Neural-network predictions for materials that may not exist (not simulated directly).

| crystal | method | remark | work of separation [J/m²] |
|---|---|---|---|
| R-3 CaPtF6(01-12) on P42/mnm MoO2(101) | ML-r²SCAN+rVV10 | this method failed a lab check | 1.93 |
| I41/amd Sn(101) on I-4 ZnIn2Se4(100) | ML-r²SCAN+rVV10 | this method failed a lab check | 0.63 |
| hexagonal BN(0001) on top of Ti2O(0001) | ML-r²SCAN+rVV10 | this method failed a lab check | 1.30 |
| ZrS(001) on top of TmIn3(100), fit 4 | ML-r²SCAN+rVV10 | this method failed a lab check | 1.05 |